ML-HSE06 + SOC predicts that In$_{x}$Al$_{1-x}$As (x = 0.875)/Al$_{0.875}$Ga$_{0.125}$As$_{0.4375}$Sb$_{0.5625}$ (substrate: In$_{0.375}$Al$_{0.625}$As(001)) (remark: this method failed a lab check) has a conduction band offset of the second layer with respect to the first layer of 0.88 eV.

ML-hybrid DFT (HSE06) gives Ba$_{3}$La$_{8}$AuF$_{32}$ [#8] an estimated band gap of 2.90 eV.

ML-DFT (r2SCAN) gives a-Co–Si–B (66 at.% Co, 16 at.% Si and 18 at.% B) (remark: a learned potential made the glass; the modulus is about 15% above a fully relaxed glass's) a Young modulus of 190 GPa.

ML-hybrid DFT (HSE06) gives RbNaLi$_{6}$Si$_{2}$O$_{8}$ [#12] an estimated band gap of 6.59 eV.

ML-r2SCAN+rVV10 predicts that the cubic LaS (100)/monoclinic Ga$_{2}$O$_{3}$ (100) interface (remark: this method failed a lab check) has an interface separation energy of 1.04 J m⁻².

ML-r2SCAN+rVV10 with HSE06 band edges gives monoclinic LaTaO$_{4}$ (100) with a tetragonal TiAl (101) overlayer (remark: this method failed a lab check) an n-SBH of 0.34 eV.

ML-DFT (r2SCAN) predicts that Y$_{3}$Ag$_{2}$Ga [#123] has a shear modulus G of 32.0 GPa.

ML-DFT (r2SCAN) predicts that LaSi on c-BN(001) has an interfacial energy of 3.00 J m⁻².